Estimates only: a machine-learned model predicted what each named method would give, and no value below is a calculation or measurement. Some random noise has been added.

The work of separation (relaxed, with the impurity staying on whichever surface gives the lower energy) obtained with surrogate r²SCAN+rVV10 for the Cu (001)-on-VSi-terminated V₃Si (001) (A15 type) interface carrying 0.92 ML of oxygen (remark: this method has passed no lab check, and failed one on pairs that react) is 1.4 J/m².
Estimated work of separation after relaxation for an interface holding 0.27 ML of boron between TiN (001) and Al-terminated Ti₂AlC (0001) (211 MAX type) (remark: not checked against measurements) (surrogate r²SCAN): 1.27 J/m².
The relaxed separation work (lower of the values for leaving the impurity on the film or on the substrate) obtained with surrogate r²SCAN for MoB (112) (α-MoB type) coated with AgMg (110), with an amount of nitrogen equivalent to 1/4 ML at the boundary (remark: not checked against measurements) is about 1.9 J/m².
At the surrogate r²SCAN level, the relaxed adhesion energy (work per area to split the interface, minimized over which surface keeps the impurity) for W (110) on IrO₂ (100) (rutile type) with sulfur at an areal density of 2.4 nm^-2 where the two meet (remark: not checked against measurements) is 2.7 J/m².
In surrogate r²SCAN, the relaxed adhesion energy (work per area to split the interface, minimized over which surface keeps the impurity) associated with Zn (0001) bonded to AlF₃ (112̄0) (rhombohedral trifluoride type) with 1/4 ML of hydrogen in between (remark: not checked against measurements) is 0.3 J/m².
If you need the work of separation (relaxed, with the impurity staying on whichever surface gives the lower energy) for the Fe (110)/Ni₂Si (210) (Co2Si type) junction incorporating chromium at 6.4 atoms per nm² (remark: not checked against measurements), surrogate r²SCAN gives 3.96 J/m².
For the interface between Ba (110) and TiN (110) (rock salt type) containing 3.0e14 carbon atoms per square centimetre (remark: this method has passed no lab check, and failed one on pairs that react), the relaxed work of separation (impurity left on the energetically preferred surface) expected from surrogate r²SCAN+rVV10 is 2.32 J/m².
The work of separation for Au (001)/MgGa₂O₄ (001) (spinel type) with 1.3e15 sulfur atoms per square centimetre between film and substrate (remark: not checked against measurements), according to surrogate r²SCAN, is 0.1 J/m².
We report the surrogate r²SCAN relaxed work of separation for an overlayer of In (101) on VSi-terminated V₃Si (001) (A15 type) with 3.7 atoms/nm² of fluorine at the buried interface (remark: not checked against measurements) as about 1.2 J/m².
For reference, the surrogate r²SCAN work of adhesion (energy per area to part the interface into relaxed surfaces, leaving the impurity where the energy is lower) for the interface between Ba (110) and LaB₆ (111) (calcium hexaboride type) containing 1.25 ML of nitrogen (remark: not checked against measurements) is 1.8 J/m².
Result for an overlayer of Ca (001) on WC-terminated W₂C (110) (ζ-Fe2N type) with 4.2 sulfur atoms per square nanometre at the buried interface (remark: not checked against measurements), surrogate r²SCAN level, relaxed work of adhesion: about 2.14 J/m².
In surrogate r²SCAN+rVV10, the relaxed film-substrate work of separation associated with a film of W (110) on Ti₂N (111) (anti-rutile type) with manganese at 8.3 atoms per nm² at the interface (remark: this method has passed no lab check, and failed one on pairs that react) is about 4.0 J/m².
The value we adopt for the surrogate r²SCAN+rVV10 relaxed work of adhesion of Co-terminated CoSi (111) (FeSi type) coated with Mo (110), with 7.0e14 atoms/cm² of carbon at the boundary (remark: this method has passed no lab check, and failed one on pairs that react) is about 3.5 J/m².
